These calculated values have been blurred a little, so none is exact

At the approximate HSE06 level, a single O vacancy adjacent to a vacancy on the O sublattice in hexagonal La2O3 shows a depth of the -1/-2 level below the CBM of 0.33 eV.
According to approximate HSE06, the Ba_Hf-Ba_Hf complex in monoclinic HfO2 (remark: a lower state of Ba_Hf–Ba_Hf(+1) may be missing) has a +1/0 thermodynamic level below the CBM of 4.77 eV.
At the approximate HSE06 level, C on N's site next to Ge on Al's site in wurtzite AlN [P63mc] shows a charge transition level (0/-2) below the conduction band minimum of -0.25 eV.
At the approximate HSE06 level, the Al_Si substitutional defect next to substitutional F on the O site in α-quartz SiO2 [P3221] shows a transition level below conduction band (0/-2) of 1.54 eV.